ML-HSE06 + SOC predicts that the Zn0.875Cd0.125Se0.1875Te0.8125/AlxGa1−xAs (x = 0.8125) interface, pseudomorphic on Al0.125Ga0.875Sb(110) (remark: this method failed a lab check) has a valence band step from Al0.8125Ga0.1875As to Zn0.875Cd0.125Se0.1875Te0.8125 of -0.10 eV. ML-HSE06 + SOC predicts that the Si1−xGex (x = 0.34375)/Si1−xGex (x = 0.21875) interface, pseudomorphic on Si(001) (remark: this method failed a lab check) has a valence band step from Si0.78125Ge0.21875 to Si0.65625Ge0.34375 of 0.13 eV. ML-HSE06 + SOC gives the GaAs1−xSbx (x = 0.6875)/ZnS1−xTex (x = 0.8125) interface, pseudomorphic on InP(110) (remark: this method failed a lab check) a valence band step from ZnS0.1875Te0.8125 to GaAs0.3125Sb0.6875 of 0.79 eV. ML-HSE06 + SOC gives the CdS1−xSex (x = 0.1875)/MgSe1−xTex (x = 0.375) interface, pseudomorphic on GaSb(001) (remark: this method failed a lab check) a valence band step from MgSe0.625Te0.375 to CdS0.8125Se0.1875 of -0.23 eV. ML-HSE06 + SOC predicts that the In0.8125Ga0.1875As0.3125P0.6875/In0.375Al0.625As0.8125P0.1875 interface, pseudomorphic on InP(001) (remark: this method failed a lab check) has a valence band step from In0.375Al0.625As0.8125P0.1875 to In0.8125Ga0.1875As0.3125P0.6875 of 0.04 eV. ML-HSE06 + SOC predicts that the AlAs1−xSbx (x = 0.6875)/InAs0.25P0.5625Sb0.1875 interface, pseudomorphic on GaAs(001) (remark: this method failed a lab check) has a valence band step from InAs0.25P0.5625Sb0.1875 to AlAs0.3125Sb0.6875 of 0.09 eV. ML-HSE06 + SOC gives the In0.25Ga0.75As0.125Sb0.875/InAs interface, pseudomorphic on GaSb(001) (remark: this method failed a lab check) a valence band step from InAs to In0.25Ga0.75As0.125Sb0.875 of 0.57 eV. ML-HSE06 + SOC gives Al0.875Ga0.125P/AlSb on GaAs(001) (remark: this method failed a lab check) a valence band step from AlSb to Al0.875Ga0.125P of -1.50 eV. ML-HSE06 + SOC predicts that In0.5625Al0.4375As0.375Sb0.625/ZnS0.25Te0.75 on GaSb(001) (remark: this method failed a lab check) has a valence band step from ZnS0.25Te0.75 to In0.5625Al0.4375As0.375Sb0.625 of 0.45 eV. ML-HSE06 + SOC predicts that In0.25Al0.75As/GaAs0.25P0.75 on In0.9375Ga0.0625As(001) (remark: this method failed a lab check) has a valence band step from GaAs0.25P0.75 to In0.25Al0.75As of -0.36 eV. ML-HSE06 + SOC gives the AlP1−xSbx (x = 0.4375)/InxAl1−xP (x = 0.8125) interface, pseudomorphic on In0.875Al0.125As(001) (remark: this method failed a lab check) a valence band step from In0.8125Al0.1875P to AlP0.5625Sb0.4375 of 0.33 eV. ML-HSE06 + SOC predicts that Ge/Hg0.3125Zn0.6875S0.375Se0.625 on Si0.75Ge0.25(001) (remark: this method failed a lab check) has a valence band step from Hg0.3125Zn0.6875S0.375Se0.625 to Ge of 1.23 eV. ML-HSE06 + SOC gives the Si1−xGex (x = 0.96875)/Si0.71875Ge0.25Sn0.03125 interface, pseudomorphic on Ge(110) (remark: this method failed a lab check) a valence band step from Si0.71875Ge0.25Sn0.03125 to Si0.03125Ge0.96875 of 0.38 eV. ML-HSE06 + SOC predicts that the GaAs1−xSbx (x = 0.4375)/InxGa1−xP (x = 0.375) interface, pseudomorphic on Al0.5625Ga0.4375As(001) (remark: this method failed a lab check) has a valence band step from In0.375Ga0.625P to GaAs0.5625Sb0.4375 of 1.02 eV. ML-HSE06 + SOC predicts that the In0.1875Ga0.8125As0.3125Sb0.6875/In0.5625Al0.4375As0.875Sb0.125 interface, pseudomorphic on InAs(001) (remark: this method failed a lab check) has a valence band step from In0.5625Al0.4375As0.875Sb0.125 to In0.1875Ga0.8125As0.3125Sb0.6875 of 0.50 eV. ML-HSE06 + SOC gives the AlP1−xSbx (x = 0.3125)/Si1−xGex (x = 0.46875) interface, pseudomorphic on GaAs(001) (remark: this method failed a lab check) a valence band step from Si0.53125Ge0.46875 to AlP0.6875Sb0.3125 of -0.40 eV. ML-HSE06 + SOC predicts that the In0.0625Al0.6875Ga0.25Sb/ZnSe1−xTex (x = 0.9375) interface, pseudomorphic on In0.1875Ga0.8125Sb(001) (remark: this method failed a lab check) has a valence band step from ZnSe0.0625Te0.9375 to In0.0625Al0.6875Ga0.25Sb of 0.42 eV. ML-HSE06 + SOC predicts that the In0.25Al0.75As0.5625P0.4375/Al0.375Ga0.625As0.8125P0.1875 interface, pseudomorphic on In0.5625Al0.4375P(001) (remark: this method failed a lab check) has a valence band step from Al0.375Ga0.625As0.8125P0.1875 to In0.25Al0.75As0.5625P0.4375 of -0.36 eV. ML-HSE06 + SOC gives the AlxGa1−xSb (x = 0.0625)/In0.6875Al0.0625Ga0.25P interface, pseudomorphic on InAs(110) (remark: this method failed a lab check) a valence band step from In0.6875Al0.0625Ga0.25P to Al0.0625Ga0.9375Sb of 0.80 eV. ML-HSE06 + SOC predicts that the InAs/In0.25Al0.75As0.25Sb0.75 interface, pseudomorphic on GaSb(001) (remark: this method failed a lab check) has a valence band step from In0.25Al0.75As0.25Sb0.75 to InAs of -0.20 eV. ML-HSE06 + SOC predicts that the In0.0625Al0.4375Ga0.5As/ZnxMg1−xSe (x = 0.0625) interface, pseudomorphic on InP(110) (remark: this method failed a lab check) has a valence band step from Zn0.0625Mg0.9375Se to In0.0625Al0.4375Ga0.5As of 1.77 eV. ML-HSE06 + SOC gives In0.125Ga0.875P/In0.5625Ga0.4375P on GaAs(001) (remark: this method failed a lab check) a valence band step from In0.5625Ga0.4375P to In0.125Ga0.875P of 0.12 eV. ML-HSE06 + SOC predicts that the GaP/AlAs interface, pseudomorphic on GaAs(001) (remark: this method failed a lab check) has a valence band step from AlAs to GaP of 0.30 eV. ML-HSE06 + SOC predicts that the In0.875Al0.125As0.125P0.875/Al0.1875Ga0.8125As0.625Sb0.375 interface, pseudomorphic on In0.9375Ga0.0625As(110) (remark: this method failed a lab check) has a valence band step from Al0.1875Ga0.8125As0.625Sb0.375 to In0.875Al0.125As0.125P0.875 of -0.63 eV. ML-HSE06 + SOC gives the In0.5625Al0.0625Ga0.375As/InxAl1−xAs (x = 0.3125) interface, pseudomorphic on InP(001) (remark: this method failed a lab check) a valence band step from In0.3125Al0.6875As to In0.5625Al0.0625Ga0.375As of 0.26 eV. ML-HSE06 + SOC predicts that the Ge1−xSnx (x = 0.0625)/Si1−xGex (x = 0.25) interface, pseudomorphic on Si0.5625Ge0.4375(001) (remark: this method failed a lab check) has a valence band step from Si0.75Ge0.25 to Ge0.9375Sn0.0625 of 0.84 eV. ML-HSE06 + SOC gives the AlP/In0.375Al0.5625Ga0.0625P interface, pseudomorphic on AlP(110) (remark: this method failed a lab check) a valence band step from In0.375Al0.5625Ga0.0625P to AlP of -0.46 eV. ML-HSE06 + SOC predicts that the Si1−xGex (x = 0.65625)/Si1−xGex (x = 0.46875) interface, pseudomorphic on Si0.71875Ge0.28125(001) (remark: this method failed a lab check) has a valence band step from Si0.53125Ge0.46875 to Si0.34375Ge0.65625 of 0.21 eV. ML-HSE06 + SOC predicts that the In0.875Ga0.125As0.375P0.625/InAs1−xPx (x = 0.75) interface, pseudomorphic on GaSb(001) (remark: this method failed a lab check) has a valence band step from InAs0.25P0.75 to In0.875Ga0.125As0.375P0.625 of 0.08 eV. ML-HSE06 + SOC predicts that In0.125Ga0.875As/In0.1875Al0.8125As0.5625P0.4375 on GaAs(001) (remark: this method failed a lab check) has a valence band step from In0.1875Al0.8125As0.5625P0.4375 to In0.125Ga0.875As of 0.69 eV. ML-HSE06 + SOC gives the AlAs/In0.625Al0.375As0.875P0.125 interface, pseudomorphic on InP(001) (remark: this method failed a lab check) a valence band step from In0.625Al0.375As0.875P0.125 to AlAs of -0.16 eV. ML-HSE06 + SOC predicts that In0.4375Ga0.5625Sb/In0.25Al0.75Sb on GaSb(110) (remark: this method failed a lab check) has a valence band step from In0.25Al0.75Sb to In0.4375Ga0.5625Sb of 0.37 eV.